# A fitted model's guesses for known or invented materials (not simulated directly)

| Crystal | Space group | Functional | Remark | Result |
|---|---|---|---|---|
| triclinic MgTiIrZn | P1̄ | ML-DFT (r2SCAN) | - | compression modulus 126 GPa |
| P-3m1 Ac2O3(0001) on P-3m1 Pr2O3(0001) | - | ML-r2SCAN+rVV10 | this method failed a lab check | W_sep 2.15 J/m2 |